Estimates from a network trained on simulations:

When CoSi(110) covered by Sr(001) is calculated with ML-r²SCAN+rVV10 (remark: this method failed a lab check), the contact angle is 0 degrees.
When Pt2Sc2O7 in C2/c (at 300 K) is calculated with ML-r²SCAN, the lattice thermal diffusivity is 4.9 mm²/s.
When PaNa3O4 in #139 is calculated with ML-r²SCAN shifted to the HSE06 gap, the birefringence at 589 nm is 0.113.
We ran ML-r²SCAN+rVV10 shifted to the HSE06 gap on KYGeS3 in P21/m and found that its birefringence at 589 nm is 0.97.
We ran ML-r²SCAN on CrGeTeO8 in C2221 and found that its vibrational free energy (200 K) is 68.2 meV/atom.
When Te2Si4In3 in #64 is calculated with ML-r²SCAN, the reflectance (633 nm) is 49.1 %.
We ran ML-r²SCAN+rVV10 with HSE06 band edges on Im-3m Ta(110) on C2/c NdB3O6(10-1) (remark: this method failed a lab check; 4f levels left out) and found that its hole barrier is 4.61 eV.
We ran ML-r²SCAN on Zr3Rh in #63 and found that its highest plasma frequency is 3.56 eV.